Surrogate-model predictions

We ran estimated r2SCAN+rVV10 on the LaTaO4 (100) (P21/c)/ScF3 (110) (Pm-3m) interface and found that its separation work is 1 J m⁻².
We ran estimated r2SCAN+rVV10 on P4/mmm NbIr(101) on P63/mmc Ti(10-10) and found that its separation work is 4.7 J m⁻².
We ran estimated r2SCAN+rVV10 on the CoPt (101) (P4/mmm)/V5Si3 (101) (I4/mcm) interface and found that its separation work is 4.4 J m⁻².
We ran estimated r2SCAN+rVV10 on the NbRu (101) (P4/mmm)/CdS (110) (F-43m) interface (remark: this method failed a lab check: work of separation) and found that its separation work is 2.1 J m⁻².
When P63/mmc Mg(10-10) on Pm-3m TbZn(100) is calculated with estimated r2SCAN+rVV10, the separation work is 1.8 J m⁻².
When the PtAs2 (100) (Pa-3)/VFeSb (100) (F-43m) interface is calculated with estimated r2SCAN+rVV10, the separation work is 2.9 J m⁻².
When the SrPd2 (111) (Fd-3m)/RuAl (100) (Pm-3m) interface is calculated with estimated r2SCAN+rVV10, the separation work is 2.8 J m⁻².
When the Pd (110) (Fm-3m)/Mo3B2 (100) (P4/mbm) interface is calculated with estimated r2SCAN+rVV10, the separation work is 4.7 J m⁻².
When the ZrGe (010) (Pnma)/TbTe (100) (Fm-3m) interface is calculated with estimated r2SCAN+rVV10, the separation work is 1.3 J m⁻².
When the PrPt2 (111) (Fd-3m)/YSi (111) (Cmcm) interface is calculated with estimated r2SCAN+rVV10, the separation work is 2.6 J m⁻².
We ran estimated r2SCAN+rVV10 on the PaAs2 (001) (P4/nmm)/TmIn3 (100) (Pm-3m) interface and found that its separation work is 1.5 J m⁻².
When P63mc MgTe(10-10) on P21/c La2SiO5(100) is calculated with estimated r2SCAN+rVV10, the separation work is 1.1 J m⁻².
When P63/mmc Tl(10-11) on Pm-3m FeCo(110) is calculated with estimated r2SCAN+rVV10, the separation work is 2.1 J m⁻².
We ran estimated r2SCAN+rVV10 on I213 Hg3S2Cl2(100) on R-3m RbLaSe2(10-14) and found that its separation work is 0.9 J m⁻².
When the NbTe4 (100) (P4/mcc)/Na2O (110) (Fm-3m) interface is calculated with estimated r2SCAN+rVV10 (remark: this method failed a lab check: work of separation), the separation work is 0.6 J m⁻².
We ran estimated r2SCAN+rVV10 on the NbIr (101) (P4/mmm)/BeTe (110) (F-43m) interface (remark: this method failed a lab check: work of separation) and found that its separation work is 1.9 J m⁻².
We ran estimated r2SCAN+rVV10 on the LaCu2 (10-10) (P6/mmm)/ZnS (111)A (F-43m) interface (remark: this method failed a lab check: work of separation) and found that its separation work is 1.7 J m⁻².
We ran estimated r2SCAN+rVV10 on the Fe3Al (100) (Fm-3m)/CaAg (001) (Cmcm) interface and found that its separation work is 2 J m⁻².
We ran estimated r2SCAN+rVV10 on the LuIr2 (111) (Fd-3m)/Hf2S (0001) (P63/mmc) interface and found that its separation work is 5.2 J m⁻².
We ran estimated r2SCAN+rVV10 on the Pt2Si (101) (I4/mmm)/Pb (111) (Fm-3m) interface and found that its separation work is 1.9 J m⁻².
We ran estimated r2SCAN+rVV10 on the Y5Ge3 (0001) (P63/mcm)/ThS2 (001) (Pnma) interface (remark: this method failed a lab check: work of separation) and found that its separation work is 2 J m⁻².
We ran estimated r2SCAN+rVV10 on the Zr3Te (110) (I-4)/Sr (10-11) (P63/mmc) interface and found that its separation work is 1.7 J m⁻².
When the Au (100) (Fm-3m)/Fe3Al2Si4 (001) (Cmcm) interface is calculated with estimated r2SCAN+rVV10, the separation work is 2.9 J m⁻².
We ran estimated r2SCAN+rVV10 on the Cu (100) (Fm-3m)/Bi4Ge3O12 (110) (I-43d) interface (remark: this method failed a lab check: work of separation) and found that its separation work is 1.4 J m⁻².
When the BiCuS2 (001) (Pnma)/PtP2 (100) (Pa-3) interface is calculated with estimated r2SCAN+rVV10, the separation work is 0.9 J m⁻².
When the Se (10-10) (P3121)/Mg4Nb2O9 (0001) (P-3c1) interface is calculated with estimated r2SCAN+rVV10, the separation work is 0.5 J m⁻².
We ran estimated r2SCAN+rVV10 on the Li (110) (Im-3m)/CuBS2 (110) (I-42d) interface (remark: this method failed a lab check: work of separation) and found that its separation work is 1.4 J m⁻².
We ran estimated r2SCAN+rVV10 on the HoHg (100) (Pm-3m)/LaRh (001) (Cmcm) interface and found that its separation work is 2.4 J m⁻².
We ran estimated r2SCAN+rVV10 on P4/mmm FePt(001) on I4/mmm Sr3Ti2O7(001) (remark: this method failed a lab check: work of separation) and found that its separation work is 0.8 J m⁻².
When the Li (110) (Im-3m)/SrBi2Ta2O9 (100) (Cmc21) interface is calculated with estimated r2SCAN+rVV10 (remark: this method failed a lab check: work of separation), the separation work is 2.5 J m⁻².
When the La (111) (Fm-3m)/Ti3SiC2 (0001) (P63/mmc) interface is calculated with estimated r2SCAN+rVV10, the separation work is 3.1 J m⁻².
When P63/mmc Mg(0001) on R-3c Al2O3(0001) is calculated with estimated r2SCAN+rVV10 (remark: this method failed a lab check: work of separation), the separation work is 1.2 J m⁻².